Machine-learning estimates

ML-r2SCAN+rVV10 with HSE06 band edges gives P-62m SrAs(10-10) on P3121 Te(10-10) a valence band step from Te to SrAs of -0.30 eV.
ML-r2SCAN+rVV10 predicts that 2L-SnNBr (SG 59) (remark: this method failed a lab check) has a separation energy per unit area of 0.226 J/m^2.
ML-r2SCAN+rVV10 gives a (111̄)-oriented K₂PbSeS surface (P2₁/m) a surface formation energy of 0.27 J/m^2.
ML-r2SCAN predicts that the (0001) surface of BaAg2CaV2O8 (P-3) (from the bulk band edges) has a valence band maximum below the vacuum level of 5.43 eV.
ML-r2SCAN gives non-crystalline Si₀.₉₂La₀.₀₈O₁.₄₅N₀.₃₄ (remark: a learned potential made the glass) an ε(0) of 6.07.
ML-r2SCAN predicts that ScZn₁₂ on AlGaN₂(0001) has an areal energy density of the interface of 1.00 J/m^2.
ML-r2SCAN with hybrid band edges gives amorphous Hf0.8Al0.2O1.38N0.35 on GaAs (remark: a learned potential made the glass; this method failed a lab check) a conduction band step from GaAs to Hf₀.₈Al₀.₂O₁.₃₈N₀.₃₅ of 1.69 eV.
ML-r2SCAN+rVV10 with HSE06 band edges predicts that an Y monovacancy in Y₄(P₂Se₆)₃ (P2₁/c) (in the growth that favours it most) (remark: further charges may be stable) has an energy of defect formation with the Fermi level at the gap centre of 1.12 eV.
ML-r2SCAN predicts that a (010)-oriented Ti₄Al₃Pb₅ surface (Amm2) has a surface formation energy of 0.76 J/m^2.
ML-r2SCAN predicts that Sb in the Co matrix (T = 400 K) has an intergranular segregation free energy of -0.70 eV.
ML-DD-RSH-CAM predicts that interstitial Cu in Cu3HfTa3O11 (C2/c) (remark: further charges may be stable) has an ε(+/0) − Ev of 3.26 eV.
ML-r2SCAN gives the (102) surface of NaBe4P3 (P4/mmm) a surface formation energy of 0.48 J/m^2.